Task: estimate the ML-r²SCAN with HSE06 band edges result for an Ag vacancy (V_Ag) in Se2AgP3 in Fddd (in the growth that favours it most) (remark: further charges may be stable).
Answer: formation energy with Fermi level at valence band top (charge 0) 0.57 eV